ML-r2SCAN meta-GGA gives Pt$_{5}$Ir (No. 38) a C$_{13}$ of 216 GPa.